Rough figures, taken from calculations and perturbed at random

monoclinic ZrO2, complex of Hf substituting for Zr and N on the O site
functional: approximate HSE06
remark: Hf_Zr–N_O(+5) may not be converged
pair binding energy for a Fermi level at the host's own trapped hole's level: -0.05 eV

monoclinic HfO2, Y-on-Hf substitution adjacent to the O vacancy
functional: approximate HSE06
energy lowering upon pairing, Y_Hf(-1) + v_O(+2) → Y_Hf–v_O(+1): 0.67 eV

4H-SiC (space group P63mc), complex of the V_Si defect and substitutional N on the C site at nearest-neighbour separation
functional: approximate HSE06
remark: N_C–v_Si can rearrange into a lower defect; v_Si can rearrange into a lower defect
complex binding energy, N_C(+1) + v_Si(-3) → N_C–v_Si(-2): 3.26 eV

β-Ga2O3, nearest-neighbor pair of Li at a Ga site and Li substituting for Ga
functional: approximate HSE06
transition level above valence band (0/-1): 1.81 eV